ML-r2SCAN meta-GGA predicts that a neutral nickel-site vacancy (V_Ni) in Ti₂Ni₁₂P₇ in No. 174 (in the nickel-rich limit) has a ΔE_f of 0.45 eV. ML-r2SCAN+rVV10 gives a neutral S vacancy in Pb2CdS3 in P-3m1 (S-rich) a ΔE_f of 2.38 eV. ML-r2SCAN+rVV10 predicts that a neutral copper-site vacancy (V_Cu) in HfCu₂Ag₂S₄ in No. 11 (in the copper-rich limit) has a ΔE_f of 0.30 eV. ML-r2SCAN+rVV10 predicts that a neutral S vacancy in CaBeS2 in P3m1 (S-rich) has a ΔE_f of 4.34 eV. ML-r2SCAN meta-GGA gives a neutral potassium-site vacancy (V_K) in KInBiSb₂P in No. 62 (in the potassium-rich limit) a ΔE_f of 2.57 eV. ML-r2SCAN meta-GGA gives a neutral B vacancy in Zr2B2N in P-6m2 (B-rich) a ΔE_f of 2.33 eV. ML-r2SCAN meta-GGA gives a neutral Mn vacancy in Ba3Mn4B2As7P in I-4m2 (Mn-rich) a ΔE_f of 1.63 eV. ML-r2SCAN+rVV10 gives a neutral selenium-site vacancy (V_Se) in Ga₂TeAs₄Se₈ in No. 2 (in the selenium-rich limit) a ΔE_f of 1.31 eV. ML-r2SCAN+rVV10 gives a neutral selenium-site vacancy (V_Se) in Bi₂Ge₃Se₆ in No. 166 (in the selenium-rich limit) a ΔE_f of 1.73 eV. ML-r2SCAN meta-GGA predicts that a neutral niobium-site vacancy (V_Nb) in NbFe₂ in No. 227 (in the niobium-rich limit) has a ΔE_f of 2.91 eV. ML-r2SCAN meta-GGA gives a neutral Ga vacancy in ScGaO3 in R-3c (Ga-rich) a ΔE_f of 9.32 eV. ML-r2SCAN+U predicts that a neutral oxygen-site vacancy (V_O) in Sr₈Co₇WO₂₄ in No. 221 (in the oxygen-rich limit) has a ΔE_f of 0.11 eV. ML-r2SCAN+rVV10 predicts that a neutral hafnium-site vacancy (V_Hf) in Ba₂HfSe₄ in No. 139 (in the hafnium-rich limit) has a ΔE_f of 7.19 eV. ML-r2SCAN meta-GGA gives a neutral O vacancy in ZrSi2O6 in C2/c (O-rich) a ΔE_f of 5.83 eV. ML-r2SCAN meta-GGA predicts that a neutral Sr vacancy in SrLa2In3 in P4/nmm (Sr-rich) has a ΔE_f of 1.67 eV. ML-r2SCAN meta-GGA predicts that a neutral Sn vacancy in LaCoSn2 in Cmcm (Sn-rich) has a ΔE_f of 1.61 eV. ML-r2SCAN meta-GGA gives a neutral Rb vacancy in Cu3RbSe4 in P-4m2 (Rb-rich) a ΔE_f of 3.27 eV. ML-r2SCAN meta-GGA gives a neutral Ni vacancy in Fe3Ni4 in I4/mmm (Ni-rich) a ΔE_f of 1.68 eV. ML-r2SCAN meta-GGA gives a neutral selenium-site vacancy (V_Se) in nickel selenide in No. 84 (in the selenium-rich limit) a ΔE_f of 2.79 eV. ML-r2SCAN meta-GGA gives a neutral zinc-site vacancy (V_Zn) in Y₂Au₃Zn in No. 69 (in the zinc-rich limit) a ΔE_f of 1.06 eV. ML-r2SCAN meta-GGA gives a neutral nitrogen-site vacancy (V_N) in MgAlHf₂N₄ in No. 123 (in the nitrogen-rich limit) a ΔE_f of 4.11 eV. ML-r2SCAN meta-GGA predicts that a neutral zinc-site vacancy (V_Zn) in AuZn₅ in No. 8 (in the zinc-rich limit) has a ΔE_f of 0.16 eV. ML-r2SCAN meta-GGA gives a neutral silicon-site vacancy (V_Si) in Ir₂Ga₂Si in No. 60 (in the silicon-rich limit) a ΔE_f of 2.44 eV. ML-r2SCAN meta-GGA gives a neutral platinum-site vacancy (V_Pt) in Si₉Ni₄Te₅Pd₆Pt₆ in No. 1 (in the platinum-rich limit) a ΔE_f of 1.65 eV. ML-r2SCAN meta-GGA gives a neutral nitrogen-site vacancy (V_N) in Li₂WN₂ in No. 194 (in the nitrogen-rich limit) a ΔE_f of 4.02 eV. ML-r2SCAN meta-GGA predicts that a neutral oxygen-site vacancy (V_O) in Gd₁₅BiO₂₄ in No. 146 (in the oxygen-rich limit) has a ΔE_f of 5.24 eV. ML-r2SCAN+U gives a neutral oxygen-site vacancy (V_O) in LiSrAsO₄ in No. 173 (in the oxygen-rich limit) a ΔE_f of 3.01 eV. ML-r2SCAN meta-GGA gives a neutral Os vacancy in Co2OsP in Fm-3m (Os-rich) a ΔE_f of -0.64 eV. ML-r2SCAN meta-GGA predicts that a neutral sulfur-site vacancy (V_S) in LiAg₃S₂ in No. 72 (in the sulfur-rich limit) has a ΔE_f of 1.90 eV. ML-r2SCAN meta-GGA gives a neutral manganese-site vacancy (V_Mn) in MnAl₂ in No. 63 (in the manganese-rich limit) a ΔE_f of 1.35 eV. ML-r2SCAN+U predicts that a neutral oxygen-site vacancy (V_O) in beryllium chromite in No. 59 (in the oxygen-rich limit) has a ΔE_f of 5.87 eV. ML-r2SCAN meta-GGA gives a neutral O vacancy in GdNbO4 in C2/c (O-rich) a ΔE_f of 6.10 eV.